Machine-learning estimates, not calculations

[surrogate r²SCAN+rVV10] Zr(0001)/MoO2(−101) interface (remark: this method has passed no lab check, and failed one on pairs that react): ideal work of separation (W_sep) = 4 J/m^2
[surrogate r²SCAN+rVV10] film of cubic FeCo(110) on orthorhombic Sn2S3(001) (remark: this method failed a lab check: work of separation): separation work = 1.7 J/m^2
[surrogate r²SCAN+rVV10] film of orthorhombic PtSi(101) on hexagonal Nb2AlC(0001): separation work = 4.4 J/m^2
[surrogate r²SCAN+rVV10] film of orthorhombic CoGe2(110) on cubic ThN(100): separation work = 2.6 J/m^2
[surrogate r²SCAN+rVV10] film of cubic Co2MnSi(111) on tetragonal Hf2Si(001): separation work = 4.6 J/m^2
[surrogate r²SCAN+rVV10] film of rhombohedral Ni3S2(10-11) on hexagonal Pt2B(0001): separation work = 2.2 J/m^2
[surrogate r²SCAN+rVV10] Fd-3m LaRu2(111) on I4/mcm Hf2Si(001): separation work = 3.2 J/m^2
[surrogate r²SCAN+rVV10] Fd-3m YNi2(110) on Pm-3m Ni3Si(110): separation work = 5 J/m^2
[surrogate r²SCAN+rVV10] film of trigonal Ni2In3(0001) on trigonal CaZn2P2(0001) (remark: this method failed a lab check: work of separation): separation work = 1.2 J/m^2
[surrogate r²SCAN+rVV10] film of orthorhombic ScGe(001) on tetragonal LaOCl(001) (remark: this method failed a lab check: work of separation): separation work = 0.5 J/m^2
[surrogate r²SCAN+rVV10] film of orthorhombic PdGe(111) on tetragonal NbP(001): separation work = 3.5 J/m^2
[surrogate r²SCAN+rVV10] In(101)/Ta2B(101) interface (remark: this method has passed no lab check, and failed one on pairs that react): ideal work of separation (W_sep) = 2.8 J/m^2
[surrogate r²SCAN+rVV10] film of hexagonal Ti(0001) on cubic PbSe(100) (remark: this method failed a lab check: work of separation): separation work = 2.7 J/m^2
[surrogate r²SCAN+rVV10] film of B2 VTc(100) on trigonal BaMg2P2(10-11) (remark: this method failed a lab check: work of separation): separation work = 2.1 J/m^2
[surrogate r²SCAN+rVV10] I4/m Zr5Te4(110) on Fm-3m Ni(111): separation work = 2.1 J/m^2
[surrogate r²SCAN+rVV10] film of HfO2(001) (Pbca) on orthorhombic BaBr2(100): separation work = 0.8 J/m^2
[surrogate r²SCAN+rVV10] Au(001) on HfO2(110) (polar orthorhombic hafnia structure) (remark: this method failed a lab check: a work of adhesion's change between two substrates): ideal work of separation (W_sep) = 1.1 J/m^2
[surrogate r²SCAN+rVV10] film of α-V2C(110) on rhombohedral Y2C(10-14): separation work = 3 J/m^2
[surrogate r²SCAN+rVV10] film of tetragonal V5Si3(110) on β′-NbRu(110): separation work = 4.8 J/m^2
[surrogate r²SCAN+rVV10] Im-3m K(100) on Fm-3m YSe(100): separation work = 0.3 J/m^2
[surrogate r²SCAN+rVV10] film of cubic Nb3Pt(111) on trigonal BiPO4(10-10) (remark: this method failed a lab check: work of separation): separation work = 2.4 J/m^2
[surrogate r²SCAN+rVV10] film of fcc Rh(111) on α-MoGe2(001): separation work = 4.3 J/m^2
[surrogate r²SCAN+rVV10] K(110)/corundum-type In2O3(11−20) interface (remark: this method failed a lab check: a work of adhesion's change between two substrates): ideal work of separation (W_sep) = 1.1 J/m^2
[surrogate r²SCAN+rVV10] film of rock-salt TbTe(100) on monoclinic ZnWO4(010) (remark: this method failed a lab check: work of separation): separation work = 1 J/m^2
[surrogate r²SCAN+rVV10] film of trigonal SiTe2(0001) on cubic Mo3Ge(100): separation work = 2.6 J/m^2
[surrogate r²SCAN+rVV10] I-42d CuInSe2(101) on R-3m Bi2Se3(0001): separation work = 0.2 J/m^2
[surrogate r²SCAN+rVV10] film of bcc Na(100) on orthorhombic CaAg(001): separation work = 0.8 J/m^2
[surrogate r²SCAN+rVV10] CoAl(110)/GaPO4(01−12) interface (remark: this method failed a lab check: a work of adhesion's change between two substrates): ideal work of separation (W_sep) = 1.2 J/m^2
[surrogate r²SCAN+rVV10] film of monoclinic Ga4GeO8(20-1) on orthorhombic BaI2(001): separation work = 0.4 J/m^2
[surrogate r²SCAN+rVV10] film of cubic ScPt3(111) on hexagonal Nb4AlC3(0001): separation work = 4.8 J/m^2
[surrogate r²SCAN+rVV10] film of hexagonal Ti2InN(0001) on rhombohedral CdCN2(01-12) (remark: this method failed a lab check: work of separation): separation work = 3.4 J/m^2
[surrogate r²SCAN+rVV10] Pm-3n Nb3Pt(110) on P-62m Yb3Si5(10-11): separation work = 3.7 J/m^2